Neural-network predictions (not first-principles results).

HoMnGe2 (Cmcm, orthorhombic), neutral Mn vacancy, in the manganese-rich limit / ML-r²SCAN / E_form 0.8 eV
Al2SiO5 (P-1), Mg on Al's site, in the growth that favours it most / ML-r2SCAN with HSE06 band edges (remark: further charges may be stable) / energy of defect formation with the Fermi level at the gap centre -0.5 eV
amorphous Mg0.7Nb0.3O1.45 on single-layer molybdenum disulfide / ML-r2SCAN with hybrid band edges (remark: a learned potential made the glass; this method failed a lab check) / conduction band discontinuity (barrier for electrons) 2.3 eV
MnCr3Te8 (R-3m, rhombohedral) / ML-r2SCAN+rVV10 / shear elastic modulus 12 GPa
scheelite-type thorium orthogermanate / ML-r2SCAN+rVV10 / shear elastic modulus 72 GPa
titanium(0001) deposited on Re-terminated rhenium diboride (0001) / ML-r2SCAN+rVV10 (remark: this method failed a lab check) / ideal work of separation (W_sep) 5.7 J/m2
RbMnAtO6 (P312), Rb on Mn's site / ML-HSE06 (remark: further charges may be stable) / acceptor ionization energy (0/1−) 1.7 eV
melt-quenched amorphous La2O3-Al2O3-Bi2O3 (molar ratio 64:30:6) / ML-r2SCAN+rVV10 (remark: a learned potential made the glass) / ΔE_form -3.4 eV per atom
Cmcm ZrSi2(001) on Fm-3m NdN(100) / ML-r2SCAN+rVV10 (remark: this method failed a lab check) / separation work 1.6 J/m2
Tl2Bi (P-3m1, trigonal) / ML-GGA-PBEsol / shear elastic modulus 9 GPa
Ba3HfF10 (Cmcm), Ta on Hf's site / ML-HSE06 (remark: further charges may be stable) / transition level ε(1+/0) measured from the VBM 6.1 eV
Ce20Sn4N23 (P4/mmm, tetragonal), neutral N vacancy, in the nitrogen-rich limit / ML-r²SCAN / E_form 1.0 eV